Predictions of a model fitted to DFT for possibly hypothetical materials (not calculations)

compound	space group	system	functional	result
Y4In2N	I4/mmm	-	ML-r2SCAN+rVV10	optical absorption per unit volume of a small spherical particle in water between 400 and 700 nm 20.8 μm²/μm³
BaRhCuGe2	I-4m2	-	ML-r²SCAN	13 component of the elastic stiffness tensor in Voigt notation 49 GPa
SrSnHf2O7	Cmcm	at 300 K	ML-r²SCAN	thermal-conductivity-weighted median phonon lifetime 6.1 ps
Al7IrO12	R3	-	ML-r2SCAN+U	maximum local magnetic moment 0.83 Bohr magnetons
Yb2IrAu3	C2/c	-	ML-r²SCAN	absorptive part ε2 of the complex permittivity for 633 nm light 19.5
GaTeCl	Pnma	-	ML-r2SCAN+rVV10	magnetic moment 0.000 Bohr magnetons per atom
C14H14FeN10	P21/c	-	ML-r2SCAN+rVV10	maximum sphere-projected spin moment 2.06 Bohr magnetons
SrZr2Zn2	Cmcm	-	ML-r²SCAN	real dielectric function ε1(633 nm) 0.3
Ca5Te4S	Immm	-	ML-r2SCAN+rVV10	predicted lowest direct bandgap including spin-orbit interaction 1.93 eV
BaNi2Th	R3m	-	ML-r²SCAN	Im ε_inter at ħω = 0.5 eV 53
Nb3Sn2As2N2	P21	-	ML-r²SCAN	atomic volume 18.4 Å^3/atom
CaZn2Ag	P4/mmm	-	ML-r²SCAN	Im ε_inter at ħω = 2 eV 11.4
GaZnAs2	P3	-	ML-r²SCAN	reflectivity for light of wavelength 650 nm 27.9 %
La3Ho2Cr5Fe5Si10	C2/m	-	ML-r²SCAN	13 component of the elastic stiffness tensor in Voigt notation 42 GPa
Fe(BCl4)2	C2/m	-	ML-r2SCAN+U+rVV10 shifted to the HSE06 gap	optical anisotropy Δn (589 nm) 0.095
Mn3Fe2Cu5Sn5	P2	-	ML-r²SCAN	Im ε_inter at ħω = 1.5 eV 29.8
AlAs/InP0.6875As0.3125 heterostructure, (001) orientation, at the in-plane lattice constant of GaP	-	-	ML-HSE06 with spin–orbit coupling	predicted band gap Eg of AlAs 1.60 eV
CeFe6Ge3As	P-6m2	-	ML-r²SCAN	modulus of hydrostatic compression 111 GPa
Nb8WMo4	Cm	-	ML-r²SCAN	atomic volume 17.0 Å^3/atom
TaGa10Au5	I-4m2	-	ML-r²SCAN	Im ε_inter at ħω = 1 eV 53.2
ScNbO4	I41/a	-	ML-r²SCAN	Eg (r2SCAN, no SOC) 3.91 eV
Ti2Fe3Co8Hg3	P4/mmm	-	ML-r²SCAN	density 10.2 g/cm^3
HfPdFe11	C2/m	-	ML-r²SCAN	reflectivity for light of wavelength 450 nm 53.6 %
Mg2ZnCl6	P-31m	-	ML-r2SCAN+rVV10	energy spacing of the two uppermost valence bands 0.008 eV